Estimated by a model fitted to DFT

formula; functional; work of separation [J/m²]
HfRu(110) grown on platinum diselenide (0001); ML-estimated r2SCAN+rVV10; 2.12
strontium pyrotantalate (010) grown on germanium(110); ML-estimated r2SCAN+rVV10; 0.68